## AlAsSe4 [I222]
ML-r2SCAN+rVV10 results
electron band mass: 0.7 m0

## C32H16Br2Se8Sn [P-1]
ML-r2SCAN+rVV10 results
electron band mass: 2.0 m0

## Cs2NiTe3 [Cmcm]
ML-r2SCAN+rVV10 results
electron band mass: 0.7 m0

## Li6Ca2Fe3O14 [P-1]
ML-r2SCAN+U results
electron band mass: 8 m0

## GdIn19Bi2Se33 [R3m]
ML-HSE06 with spin-orbit coupling where it matters, over all directions results
electron band mass: 0.17 m0

## K3Sr2PaS6 [C2/m]
ML-r2SCAN+rVV10 results
electron band mass: 23 m0

## Ba3ZrScNb5O19 [P2_12_12_1]
ML-DFT (r2SCAN) results
electron band mass: 1.9 m0

## K2MnAsS4 [I-4]
ML-DFT (r2SCAN) results
electron band mass: 2.6 m0

## Ta2NiRuSn2 [I-42d]
ML-DFT (r2SCAN) results
electron band mass: 0.6 m0

## CsK2BiCl6 [C2/c]
ML-r2SCAN+rVV10 results
electron band mass: 2.1 m0

## K3TlBr6 [P21/c]
ML-r2SCAN+rVV10 results
electron band mass: 1.1 m0

## Li2CaUTeS3 [P-4m2]
ML-r2SCAN+rVV10 results
electron band mass: 5 m0

## SrCaCl4 [Ibam]
ML-r2SCAN+rVV10 results
electron band mass: 0.7 m0

## KNa2Li18Nb3O18 [P1]
ML-DFT (r2SCAN) results
electron band mass: 6 m0

## CeIn3Br6 [P2_1/c]
ML-r2SCAN+U+rVV10 results
electron band mass: 32 m0

## Na2Ho2B2TeO10 [P21]
ML-DFT (r2SCAN) results
electron band mass: 0.7 m0

## Sr2NbAgBi2O10 [C2/m]
ML-DFT (r2SCAN) results
electron band mass: 0.6 m0

## RbNa2Tl4GaBr8 [Pm]
ML-r2SCAN+rVV10 results
electron band mass: 0.6 m0

## SrCeIO6 [P-31c]
ML-DFT (r2SCAN) results
electron band mass: 7 m0

## RbK4Br5 [Immm]
ML-r2SCAN+rVV10 results
electron band mass: 0.4 m0

## Hf2GeSiO8 [P-1]
ML-DFT (r2SCAN) results
electron band mass: 1.8 m0

## Rh3SBr7 [C2/c]
ML-r2SCAN+rVV10 results
electron band mass: 1.3 m0

## KNpF4 [I4_1/amd]
ML-DFT (r2SCAN) results
electron band mass: 24 m0

## LiTiIrSi [F-43m]
ML-DFT (r2SCAN) results
electron band mass: 1.1 m0